| formula | symmetry | functional | predicted band gap [eV] |
|---|---|---|---|
| MoCu3Sb12 (molybdenum copper antimonide) | No. 148 | ML-HSE06 hybrid DFT | 0.0 |
| InSiCN | No. 31 | ML-DD-r2SCANH | 2.7 |